Surrogate-model predictions

formula & theory & remark & work of separation [J/m²] \\
\hline
GaP(100) [F-43m]/Ba$_2$CaWO$_6$(110) [I4/m] & ML-predicted r2SCAN+rVV10 & - & 1.04 \\
AgBr(100) [Fm-3m]/Li$_2$PdO$_2$(001) [Immm] & ML-predicted r2SCAN+rVV10 & - & 0.38 \\
ZrO$_2$(210) [Pca2$_1$]/CsS(011) [Immm] & ML-predicted r2SCAN+rVV10 & - & 1.02 \\
P6/mmm VB2(10-12) on Fdd2 Ba3P4(010) & ML-predicted r2SCAN+rVV10 & this method failed a lab check: work of separation & 2.05 \\
CoGe(001) [C2/m]/Tb(10-10) [P6$_3$/mmc] & ML-predicted r2SCAN+rVV10 & - & 3.9 \\
R-3 Pd20Te7(01-12) on Fm-3m NaCl(100) & ML-predicted r2SCAN+rVV10 & this method failed a lab check: work of separation & 0.45 \\
P21212 Pd7Se4(110) on I4/mmm Mn2Au(103) & ML-predicted r2SCAN+rVV10 & - & 2.43 \\
HfO$_2$(010) [Pbca]/K$_3$OI(100) [Pm-3m] & ML-predicted r2SCAN+rVV10 & - & 2.13 \\
Cmcm Y3Ge4(001) on Pnma PtGe(001) & ML-predicted r2SCAN+rVV10 & - & 2.08 \\
Imm2 Cu2GeTe3(010) on Pbam Y4C5(110) & ML-predicted r2SCAN+rVV10 & - & 1.34 \\
Hf$_3$Ge(100) [P4$_2$/n]/TaN(10-10) [P-6m2] & ML-predicted r2SCAN+rVV10 & - & 3.48 \\
MoTe$_2$(001) [P2$_1$/m]/CdTe(110) [F-43m] & ML-predicted r2SCAN+rVV10 & this method failed a lab check: work of separation & 0.24 \\